Surrogate-model predictions

- zinc-blende GaSb (F-43m), first-neighbour pair formed by Al occupying one Ga site and H at an interstitial site: ML-estimated HSE06 binding energy for E_F pinned at the valence band's top 0.1 eV
- zinc-blende ZnS (F-43m), W substituting for Zn paired with Y on the Zn site: estimated HSE06 binding energy with the Fermi level at mid-gap -0.12 eV
- tetragonal SrTiO3, one Fe atom in place of a host Ti atom directly beside one Cl atom in an interstitial position: estimated HSE06 equilibrium binding energy at mid-gap 0.32 eV
- polar orthorhombic HfO2 (Pca21), Ca_Hf substitutional defect in the first coordination shell of one C atom in an interstitial position: ML-HSE06 binding energy at E_F = mid-gap 2.24 eV
- wurtzite AlN (P63mc), first-neighbour pair formed by Cl at an interstitial site and Ga on the N sublattice: surrogate HSE06 association energy for Ga_N(-2) + Cl_i(-1) → Ga_N–Cl_i(-3) -0.01 eV
- hexagonal GaN, complex of hafnium substituting for gallium and indium on the gallium site: estimated HSE06 charge-neutral pair binding energy 0.02 eV
- TiC (Fm-3m), Zr_Ti–V_Ti complex, rock-salt: ML-predicted r2SCAN migration enthalpy 5.28 eV
- alpha-Al2O3, Ca on Al's site next to interstitial C: surrogate HSE06 charge-conserving binding energy for Ca_Al(-1) + C_i(-1) → Ca_Al–C_i(-2) 0.11 eV
- α-quartz SiO2, nearest-neighbor pair of a sodium atom at an interstitial site and a P_Si substitution: surrogate HSE06 binding energy (positive if they attract) (Fermi level at the conduction band's bottom) 0.53 eV
- baddeleyite (ZrO2), nearest-neighbour configuration of a single Sn atom replacing Zr and one Cl atom in an interstitial position: estimated HSE06 association energy for Sn_Zr(0) + Cl_i(+2) → Sn_Zr–Cl_i(+2) 0.26 eV
- TaN, vacancy-mediated Au_N (V_N partner), WC-type: surrogate r2SCAN activation energy for migration 4.95 eV
- TiO2 (P42/mnm), Ni interstitial in charge state +4, rutile: ML-predicted r2SCAN migration energy 1.55 eV
- monoclinic Ga2O3, C on Ga's site next to interstitial O: ML-predicted HSE06 (remark: shallow levels aren't counted) transition level below conduction band (+1/-1) 1.51 eV
- zinc-blende CdTe (F-43m), Al on Cd's site next to Si on Cd's site: ML-estimated HSE06 complex binding energy with E_F at the conduction band's bottom 0.2 eV
- β-Si3N4, single H interstitial and S substituting for N side by side: ML-predicted HSE06 binding energy in the neutral charge state 3.42 eV
- orthorhombic Si2N2O, single Ag atom replacing Si immediately neighbouring the Si vacancy: surrogate HSE06 complex binding energy, Ag_Si(-1) + v_Si(0) → Ag_Si–v_Si(-1) 2.62 eV
- BAs, Cu_B bound to a nearest-neighbour B vacancy [+1], zinc-blende: surrogate r2SCAN migration barrier 3.02 eV
- Hf0.5Zr0.5O2 in hafnia's polar orthorhombic form, with Hf and Zr in alternate (001) planes, B in place of one Zr atom next to an extra, interstitial Mn atom: surrogate HSE06 binding energy associated with B_Zr(-1) + Mn_i(+1) → B_Zr–Mn_i(0) 1.91 eV
- zircon-type HfSiO4, Ga on Si's site next to a vacancy of Si: surrogate HSE06 (remark: shallow levels aren't counted) depth of the -2/-5 level below the CBM 3.83 eV
- SnO2 (P42/mnm), K interstitial in charge state +1, rutile: ML-r2SCAN hopping barrier for long-range diffusion 0.34 eV
- LaAlO3 (R-3c), Cr interstitial with charge +2, rhombohedral: surrogate r2SCAN migration barrier 1.65 eV
- silicon, Se-on-Si substitution with the Co interstitial as its nearest neighbour: ML-estimated HSE06 binding energy (positive if they attract) (Se_Si(0) + Co_i(+1) → Se_Si–Co_i(+1)) 0.56 eV
- 2H-MoS2 (P63/mmc), interstitial Cr next to interstitial H: surrogate HSE06 binding energy of the neutral pair 1.52 eV
- litharge-type SnO, P atom occupying an O site paired with Si in place of one Sn atom: ML-HSE06 fixed-charge binding energy (q = +1) 0.83 eV
- BeO (P63mc), As migration by the vacancy mechanism, wurtzite, on O's site, paired with a vacancy of O, charge -1: ML-predicted HSE06 migration barrier 5.13 eV
- hexagonal La2O3 (P-3m1), nearest-neighbour configuration of Si on the La sublattice and Sc substituting for La: surrogate HSE06 (remark: shallow levels aren't counted) +2/+1 level below the conduction band minimum 4.73 eV
- h-BN, extra F atom between lattice sites immediately neighbouring P substituting for N: ML-predicted HSE06 association energy for P_N(+2) + F_i(+1) → P_N–F_i(+3) 2.83 eV
- 4H-SiC, vacancy-mediated O_Si (V_Si partner) [+1]: ML-r2SCAN migration enthalpy 7.23 eV
- bixbyite In2O3 (Ia-3), P on the In site next to S substituting for O: estimated HSE06 neutral binding energy 1.14 eV
- GeO2 (P42/mnm), interstitial Pt diffusion, rutile, charge +2: estimated r2SCAN migration barrier 1.21 eV
- 2H-WS2 (P63/mmc), Cu at an interstitial site and the Sn_W substitutional defect side by side: ML-HSE06 binding energy (positive if they attract) (Sn_W(-1) + Cu_i(+1) → Sn_W–Cu_i(0)) 0.65 eV
- YF3 (Pnma), cobalt migration by the interstitial mechanism, orthorhombic, charge +2: surrogate r2SCAN migration barrier 1.59 eV